{"compound": "Hg₃Pd₂La₃ (303̄2)", "space_group": "P6̄2m, #189", "method": "ML-DFT-r2SCAN", "surface energy γ [J m-2]": 0.9}
{"compound": "Ca2Lu3Ge", "space_group": "R-3m", "system": "(10-14) surface", "method": "ML-DFT-r2SCAN", "surface energy γ [J m-2]": 0.8}
{"compound": "TiSnSe₂ (011̄5)", "space_group": "R3̄m, #166", "method": "ML-DFT-r2SCAN", "surface energy γ [J m-2]": 0.3}
{"compound": "Y₅GeSi₂ (101)", "space_group": "I4/mcm, #140", "method": "ML-DFT-r2SCAN", "surface energy γ [J m-2]": 1.2}